Estimated by a model fitted to DFT

C [Fd-3m, cubic], Ga_C-Mg_C pair by ML-HSE06 => pair binding energy (positive means attraction) for neutral defects 4.69 eV
Si, Cl_i-Cu_i pair by ML-predicted HSE06 => pair binding energy (positive means attraction) for (Cl_i-Cu_i)¹⁺ from Cl_i¹⁺ + Cu_i⁰ 0.51 eV